Machine-learning estimates for materials that may not exist (not simulated directly).

## Cs$_2$AgPuBr$_6$ (P$\bar{3}$m1)
ML-r2SCAN+rVV10 shifted to the HSE06 gap results
refractive-index anisotropy at 589 nm: 0.022

## Zr$_5$Sn$_3$Se (P6$_3$/mcm)
ML-r²SCAN results
R at λ = 650 nm: 49 %